Estimates, from a fitted model

# ML-estimated microhardness [GPa]; ML-estimated Debye temperature θ_D [K]; ML-estimated rigidity [gigapascals]; ML-estimated enthalpy of formation [eV/atom]
Bi2Se2O9 is 2.56, 281, 31.2, -1.02
Pt4Mg intermetallic is 2.64, 265, 78, -0.43
LaAlFe intermetallic is 4.63, 248, 27.0, -0.29
EuCu2Si1.9Ge0.1 is 5.6, 325, 57, -0.49
Cr4Co2O (chromium cobalt oxide) is 7.4, 469, 92, -0.42
CrAg intermetallic is 2.16, 310, 48.0, 0.17
V2.29Cr0.3Ti0.369Se0.041O5 is 11.4, 574, 73, -2.64
Li8Ti3Nb2O15 (lithium titanium niobium oxide) is 7.0, 597, 68, -2.85